Surrogate-model predictions

[ML-HSE06] monoclinic HfO2, nearest-neighbour pair of the Ba_Hf substitutional defect and one La atom in place of a host Hf atom: energy gain upon Ba_Hf(+1) + La_Hf(0) → Ba_Hf–La_Hf(+1) = 0.46 eV